Compound  Functional  Remark  Work of separation [J/m²]
In (101) on a La₂O₃ (0001) (A-type sesquioxide type) substrate  ML-r2SCAN+rVV10  this method failed a lab check  0.62